Learned estimates of DFT results for materials that may not exist (not simulated directly):

With ML-r²SCAN, we obtain for the (100) surface plane of Zn₇O₆S [#5] an IP of 6.03 eV.

Calculations on CdCsIH₂ [#8] with ML-r2SCAN+rVV10 yield a hole effective mass m_h* of 1.51 m0.

Calculations on a film of Im3̄m Li(110) on P6₃/mcm Y₅Ge₃(101̄0) with ML-r2SCAN+rVV10 (remark: this method failed a lab check) yield an ideal work of separation of 1.57 J/m².

With ML-r²SCAN, we obtain for Al₄Pd₂Mn [#166] an intrinsic resistivity at 300 K of 12.7 micro-ohm cm.

With ML-r2SCAN with HSE06 band edges, we obtain for a vacant Ag site in AgLa₃SiS₇ [#173] (growth conditions giving the lowest defect formation energy) (remark: further charges may be stable) a defect formation energy with E_F halfway between the VBM and CBM of -0.04 eV.

Calculations on amorphous S81La19 oxynitride with 16% N with ML-r²SCAN (remark: a learned potential made the glass) yield a formation energy per atom (ΔE_f) of -2.14 eV/atom.

With ML-HSE, we obtain for Ti4W9C8N5 [P-4] a predicted band gap of 0.00 eV.

Calculations on non-crystalline Ge₀.₀₈₄Si₀.₉₁₆:H (17 at.% H, mass density 2.357 g cm⁻³) with ML-r2SCAN+rVV10 (remark: a learned potential made the glass) yield a formation energy per atom (E_form) of 0.26 eV/atom.

Calculations on I4/mmm La₂O₂Te(103) with a Fm3̄m LiCl(100) overlayer with ML-r2SCAN+rVV10 with HSE06 band edges yield a valence band offset (LiCl relative to La₂O₂Te) of -3.48 eV.

With ML-r²SCAN, we obtain for In₆MgLi₃ [#99] a predicted band gap of 0.00 eV.

Calculations on Ag₃Sn/Si(001), with interfacial B with ML-r2SCAN with HSE06 band edges (remark: this method failed a lab check) yield a barrier height Φ_Bn of 0.69 eV.

Calculations on non-crystalline Si₂₃.₅Mg₉.₈P₅.₉O₃₉.₅N₂₁.₃ with ML-r2SCAN+rVV10 (remark: a learned potential made the glass) yield a Young's modulus of 125 GPa.

With ML-r2SCAN+rVV10, we obtain for MoSi₂N₄ monolayer contacted by Ga(010) a W_ad (unrelaxed) of 0.25 J/m².

Calculations on non-crystalline Se-Ge-Sb (19 at.% Ge and 16 at.% Sb, balance Se) with ML-r²SCAN (remark: a learned potential made the glass) yield a DC dielectric constant of 12.6.

Calculations on Rh₄Ir₈CuLi₂₄Ba₂ [#139] with ML-r²SCAN yield an incompressibility of 51.5 GPa.

Calculations on Ca2TiMn2SnO10 [P-1] with ML-r²SCAN yield a modulus of rigidity (G) of 66 GPa.

With ML-r2SCAN+U+rVV10, we obtain for RbFeI3 [Pnma] an incompressibility of 18.4 GPa.

With ML-r2SCAN+rVV10 with HSE06 band edges, we obtain for a P6₃/mmc Ho(101̄0) contact to I4̄2d CuGaSe₂(101) (remark: this method failed a lab check; 4f levels left out) a barrier height Φ_Bn of 0.28 eV.

Calculations on a-SiO₂/a-HfO₂ (oxide layer: 50% B + 50% Mg) with ML-r²SCAN (remark: a learned potential made the glass; this method failed a lab check; the HfO2 is largely crystalline) yield a threshold voltage shift of -0.281 V.

Calculations on a neutral vacant Sn site in Sn₂PtRh₃ [#26] (at the Sn-rich extreme) with ML-r²SCAN yield a defect formation enthalpy ΔH_f of 3.01 eV.

With ML-HSE, we obtain for PrIF₂ [#83] a high-frequency dielectric constant of 3.58.

With ML-r²SCAN, we obtain for the (010) surface of Sr6Zr3Ti4Pd2O24 [C2/m] an E_surf of 1.38 J/m².

Calculations on a neutral vacant Au site in Au₃Co₄ [#2] (at the Au-rich extreme) with ML-r²SCAN yield a defect formation enthalpy ΔH_f of 0.82 eV.

With ML-r²SCAN, we obtain for non-crystalline La₃₅.₅Sc₁₀O₂₆.₇N₂₇.₈ (remark: a learned potential made the glass) a DC dielectric constant of 28.2.